Machine-learning estimates

With ML-r2SCAN on a learned potential's paths, we obtain for vacancy-mediated S self-diffusion in Ta16S31 (No. 160) (path: the easiest) an activation energy for migration of 1.69 eV.

Calculations on interstitial La diffusion in lanthanum sesquisulfide (No. 70) (ion charge: 3, path: the easiest) with ML-HSE06 on a learned potential's paths yield an activation energy for migration of 1.70 eV.